Calculated results with some random noise added

crystal, space group, system, functional, remark, result
monoclinic HfO2, P21/c, Sn substituting for Hf in the first coordination shell of a single F interstitial, approximate HSE06, Sn_Hf–F_i can rearrange into a lower defect; F_i can rearrange into a lower defect, "complex binding energy, Sn_Hf(0) + F_i(-1) → Sn_Hf–F_i(-1) -0.09 eV"
4H-SiC, P63mc, As occupying one Si site and F on the C sublattice side by side, approximate HSE06, -, binding energy (positive if they attract) (As_Si(+1) + F_C(0) → As_Si–F_C(+1)) 1.75 eV